amorphous Hf51La29Sc20 oxynitride with 8% N was studied in ML-r2SCAN with HSE06's shift (remark: a learned potential made the glass; this method failed a lab check), where its estimated Tauc gap equals 4.29 eV.

amorphous GeTaOx (Ge:Ta = 89:11) was studied in ML-r2SCAN with HSE06's shift (remark: a learned potential made the glass; this method failed a lab check), where its estimated Tauc gap equals 5.05 eV.

Within ML-r2SCAN with HSE06's shift, amorphous Ta0.37Ge0.26Ti0.24Hf0.13Ox (remark: a learned potential made the glass; this method failed a lab check) is found to have an estimated Tauc gap of 4.50 eV.

Within ML-r2SCAN with HSE06's shift, amorphous Hf0.62Si0.17Zr0.15Ca0.06Ox (remark: a learned potential made the glass; this method failed a lab check) is found to have an estimated Tauc gap of 5.51 eV.

Within ML-r2SCAN with HSE06's shift, amorphous Ti–Sb–Te–S (18 at.% Ti, 7 at.% Sb, 30 at.% Te and 45 at.% S) (remark: a learned potential made the glass; this method failed a lab check) is found to have an estimated Tauc gap of 1.02 eV.

amorphous Ta0.58Ti0.28Bi0.14Ox was studied in ML-r2SCAN with HSE06's shift (remark: a learned potential made the glass; this method failed a lab check), where its estimated Tauc gap equals 4.20 eV.

amorphous B31As14Hf16Ga39 was studied in ML-r2SCAN with HSE06's shift (remark: a learned potential made the glass; this method failed a lab check), where its estimated Tauc gap equals 2.07 eV.

Within ML-r2SCAN with HSE06's shift, amorphous As–Te–S (9 at.% As, 66 at.% Te and 25 at.% S) (remark: a learned potential made the glass; this method failed a lab check) is found to have an estimated Tauc gap of 0.61 eV.

Within ML-r2SCAN with HSE06's shift, amorphous In–Ge–Te (38 at.% In, 24 at.% Ge and 38 at.% Te) (remark: a learned potential made the glass; this method failed a lab check) is found to have an estimated Tauc gap of 0.28 eV.

Within ML-r2SCAN with HSE06's shift, amorphous Ge–As–Te–Se (25 at.% Ge, 3 at.% As, 14 at.% Te and 58 at.% Se) (remark: a learned potential made the glass; this method failed a lab check) is found to have an estimated Tauc gap of 1.39 eV.

amorphous In–S (61 at.% In and 39 at.% S) was studied in ML-r2SCAN with HSE06's shift (remark: a learned potential made the glass; this method failed a lab check), where its estimated Tauc gap equals 0.57 eV.

amorphous Hf0.7In0.22Ta0.06Al0.02Ox was studied in ML-r2SCAN with HSE06's shift (remark: a learned potential made the glass; this method failed a lab check), where its estimated Tauc gap equals 4.65 eV.

Within ML-r2SCAN with HSE06's shift, amorphous Si0.71La0.2Zr0.09Ox (remark: a learned potential made the glass; this method failed a lab check) is found to have an estimated Tauc gap of 6.15 eV.

Within ML-r2SCAN with HSE06's shift, amorphous Al0.49Ta0.33Nb0.18Ox (remark: a learned potential made the glass; this method failed a lab check) is found to have an estimated Tauc gap of 4.51 eV.

Within ML-r2SCAN with HSE06's shift, amorphous Si69Al31 oxynitride with 90% N (remark: a learned potential made the glass; this method failed a lab check) is found to have an estimated Tauc gap of 4.59 eV.

amorphous P–Te–Se (10 at.% P, 74 at.% Te and 16 at.% Se) was studied in ML-r2SCAN with HSE06's shift (remark: a learned potential made the glass; this method failed a lab check), where its estimated Tauc gap equals 0.55 eV.

Within ML-r2SCAN with HSE06's shift, amorphous Zr–Te–S (25 at.% Zr, 41 at.% Te and 34 at.% S) (remark: a learned potential made the glass; this method failed a lab check) is found to have an estimated Tauc gap of 1.14 eV.

Within ML-r2SCAN with HSE06's shift, amorphous Al0.75Ge0.16Ti0.09Ox (remark: a learned potential made the glass; this method failed a lab check) is found to have an estimated Tauc gap of 4.47 eV.

amorphous Ti57Ta25Si18 oxide was studied in ML-r2SCAN with HSE06's shift (remark: a learned potential made the glass; this method failed a lab check), where its estimated Tauc gap equals 4.25 eV.

Within ML-r2SCAN with HSE06's shift, amorphous P-Si-O-N (cation ratio P:Si = 65:35, N/(N+O) = 0.22) (remark: a learned potential made the glass; this method failed a lab check) is found to have an estimated Tauc gap of 5.99 eV.

Within ML-r2SCAN with HSE06's shift, amorphous Al–Te–Se (34 at.% Al, 38 at.% Te and 28 at.% Se) (remark: a learned potential made the glass; this method failed a lab check) is found to have an estimated Tauc gap of 1.56 eV.

Within ML-r2SCAN with HSE06's shift, amorphous Al57Ni43 oxide (remark: a learned potential made the glass; this method failed a lab check) is found to have an estimated Tauc gap of 4.43 eV.

Within ML-r2SCAN with HSE06's shift, amorphous Sb72P11Se17 (remark: a learned potential made the glass; this method failed a lab check) is found to have an estimated Tauc gap of 0.27 eV.

Within ML-r2SCAN with HSE06's shift, amorphous Ge43Sb10Te47 (remark: a learned potential made the glass; this method failed a lab check) is found to have an estimated Tauc gap of 0.36 eV.